A fitted model's guesses for known or invented materials (not simulated directly).

[ML-DFT-r2SCAN] Cu2SiGeRu2Rh2 in No. 47: shear modulus = 88 GPa
[an ML model of a dielectric-dependent hybrid + spin-orbit coupling] junction between β-Sc0.75In0.25GaO3 and β-Al1.25In0.25Ga0.5O3, pseudomorphic on β-AlIn0.25Ga0.75O3(−201) (remark: this method failed a lab check): electron barrier from the first layer into the second = 0.2 eV
[ML-DFT-r2SCAN] WZr/amorphous ZrO2 interface (remark: a learned potential made the glass): unrelaxed work of separation = 3.8 J/m²
[ML-HSE06 + spin-orbit coupling] junction between In0.75Ga0.25As0.4375P0.5625 and ZnTe, pseudomorphic on InP(001) (remark: this method failed a lab check): hole barrier from the first layer into the second = -0.3 eV
[ML-DFT-r2SCAN] Ca12Al3C2N in No. 6: resistivity at 300 K = 77 μΩ cm
[ML-r2SCAN+rVV10] RuO2(100) grown on CoAl(110) (remark: this method failed a lab check): work of separation = 3.3 J/m²
[ML-r2SCAN+rVV10 with HSE06 band edges] SnO2(100)/WS2(0001): valence offset (film less substrate) = -3.2 eV
[ML-DFT-r2SCAN] LaMoC2 in No. 12, point defect Vac_La^{0}, under lanthanum-rich conditions: formation energy = 3.9 eV
[ML-r2SCAN with HSE06 band edges] Ga2AsP(001)–YSn3 interface (remark: this method failed a lab check): electron barrier = 0.8 eV
[ML-DFT-r2SCAN] SrGd2O4 in Cmcm, (130) surface: ionization potential = 4.2 eV
[an ML model of a dielectric-dependent hybrid + spin-orbit coupling] SrSn0.5Ti0.5O3/NaSbO3 on CaTiO3(001) (remark: this method failed a lab check): hole barrier from the first layer into the second = 0.7 eV
[ML-r2SCAN+rVV10] WS2 monolayer/Ta(110) interface: unrelaxed work of separation = 1.8 J/m²